ML estimates for real and hypothetical materials.

compound  symmetry  system  theory  half the trace of the surface stress tensor (tensile positive) [N/m]
Sr2Nb2O5  Pbam  (010)-oriented surface  ML-r²SCAN  0.2